arsenic-selenium-sulfur glass (45 at.% As, 15 at.% Se and 40 at.% S) / ML-r²SCAN with HSE06's shift (remark: a learned potential made the glass; this method failed a lab check) / predicted Tauc optical gap: 1.8 eV
Si₂₅.₅La₅.₄Ba₅O₆₄.₁ glass / ML-r²SCAN with HSE06's shift (remark: a learned potential made the glass; this method failed a lab check) / predicted Tauc optical gap: 6.5 eV
amorphous Al45Fe34La21 oxide / ML-r²SCAN with HSE06's shift (remark: a learned potential made the glass; this method failed a lab check) / predicted Tauc optical gap: 4.5 eV
Si₂₀.₃La₇.₂W₅.₂O₆₇.₂ glass / ML-r²SCAN with HSE06's shift (remark: a learned potential made the glass; this method failed a lab check) / predicted Tauc optical gap: 4.8 eV
germanium-selenium glass (52 at.% Ge and 48 at.% Se) / ML-r²SCAN with HSE06's shift (remark: a learned potential made the glass; this method failed a lab check) / predicted Tauc optical gap: 0.8 eV
amorphous H96Mg4 oxide / ML-r²SCAN with HSE06's shift (remark: a learned potential made the glass; this method failed a lab check) / predicted Tauc optical gap: 6.0 eV
amorphous Ge20Sb6Se56In18 / ML-r²SCAN with HSE06's shift (remark: a learned potential made the glass; this method failed a lab check) / predicted Tauc optical gap: 1.3 eV
amorphous Sb59Y30B11 oxide / ML-r²SCAN with HSE06's shift (remark: a learned potential made the glass; this method failed a lab check) / predicted Tauc optical gap: 3.6 eV
amorphous Ba41Co34Si17Sr8 oxynitride with 50% N / ML-r²SCAN with HSE06's shift (remark: a learned potential made the glass; this method failed a lab check) / predicted Tauc optical gap: 3.0 eV
Ti₁₃.₁Al₁₂.₄Ge₉.₉O₆₄.₆ glass / ML-r²SCAN with HSE06's shift (remark: a learned potential made the glass; this method failed a lab check) / predicted Tauc optical gap: 4.4 eV
amorphous Si68La18Al14 oxynitride with 59% N / ML-r²SCAN with HSE06's shift (remark: a learned potential made the glass; this method failed a lab check) / predicted Tauc optical gap: 4.6 eV
amorphous Ta34Zr26Hf21Ti19 oxide / ML-r²SCAN with HSE06's shift (remark: a learned potential made the glass; this method failed a lab check) / predicted Tauc optical gap: 4.4 eV
germanium-arsenic-sulfur glass (51 at.% Ge, 24 at.% As and 25 at.% S) / ML-r²SCAN with HSE06's shift (remark: a learned potential made the glass; this method failed a lab check) / predicted Tauc optical gap: 0.6 eV
amorphous B70Li20Si10 oxide / ML-r²SCAN with HSE06's shift (remark: a learned potential made the glass; this method failed a lab check) / predicted Tauc optical gap: 7.6 eV
amorphous Hf81Ta19 oxide / ML-r²SCAN with HSE06's shift (remark: a learned potential made the glass; this method failed a lab check) / predicted Tauc optical gap: 5.0 eV
amorphous Sr29S30Se41 / ML-r²SCAN with HSE06's shift (remark: a learned potential made the glass; this method failed a lab check) / predicted Tauc optical gap: 2.2 eV